compound  symmetry  method  B0 [GPa]
Sn2SbTe2  R-3m, no. 166  ML-r²SCAN+rVV10  38.2
Eu4Cu3Pb2O9  Immm  ML-DFT (r2SCAN)  114